Estimated by a model fitted to DFT

## 3C-SiC, As_i diffusion, -1 charge state
ML-estimated r2SCAN results
migration barrier: 1.89 eV

## θ-Al2O3, Al-vacancy-assisted migration of Al-site Ni, -2 charge state
ML-r2SCAN results
migration barrier: 2.72 eV

## α-quartz SiO2, Br_i diffusion, +1 charge state
ML-estimated HSE06 results
migration barrier: 0.54 eV

## diamond-cubic C, C-vacancy-assisted migration of C-site Ga, +1 charge state
ML-r2SCAN results
migration barrier: 9.26 eV

## rhombohedral LaAlO3, Nb_i diffusion, +1 charge state
ML-predicted r2SCAN results
migration barrier: 1.59 eV

## orthorhombic Si2N2O, C_i diffusion, -2 charge state
ML-estimated HSE06 results
migration barrier: 2.14 eV

## YOF in R-3m, vanadium migration by the interstitial mechanism, rhombohedral, charge +5
surrogate r2SCAN results
migration barrier: 2.38 eV

## wurtzite BeO, O-vacancy-assisted migration of O-site Ga, +1 charge state
surrogate r2SCAN results
migration barrier: 3.72 eV